Rough figures, taken from calculations and perturbed at random

With approximate HSE06 hybrid DFT, we obtain for the As$_\text{N}$–P$_\text{N}$ pair in wurtzite GaN a (2+/1+) charge transition level below the CBM of 2.49 eV. With approximate HSE06 hybrid DFT, we obtain for the Sc$_\text{Hf}$–F$_\text{i}$ pair in baddeleyite-type HfO$_2$ (remark: Sc_Hf–F_i(0) can rearrange into a lower defect; the host may rearrange around Sc_Hf–F_i(0); Sc_Hf–F_i can rearrange into a lower defect; the host may rearrange around F_i(0); F_i can rearrange into a lower defect) an E$_b$ ((Sc$_\text{Hf}$–F$_\text{i}$)$^{0}$ from Sc$_\text{Hf}^{0}$ + F$_\text{i}^{0}$, positive if bound) of 0.99 eV.